Estimated by a model fitted to DFT

According to estimated r2SCAN+rVV10, Im-3m Nb(111) on Im-3m W(111) has a W$_{sep}$ of 7.5 J/m².